## TaFeCoSn (#216), (210)-oriented surface
ML-r²SCAN results
work function φ: 4.17 eV

## RhIrAl₂ (#10), (001)-oriented surface
ML-r²SCAN results
surface energy γ: 1.90 J m-2

## amorphous Si36Sr32Sc19Ta13 oxide
an ML model of a learned potential results
specific mass: 4.19 g cm⁻³

## V4Ge6P12Au3 (R-3m)
ML-r²SCAN results
shear modulus μ: 60 GPa